Predictions of a model fitted to DFT for real and hypothetical materials (not first-principles results):

crystalline HfTl–hafnium oxide interface, with 2 interfacial O atoms per nm²
functional: ML-DFT (r2SCAN)
remark: a learned potential made the glass
unrelaxed work of separation: 3.4 J/m²

Pd3P2S8 [P-3m1], Pd vacancy
functional: ML-hybrid DFT (HSE06)
remark: further charges may be stable
transition level above valence band (0/-1): 1.0 eV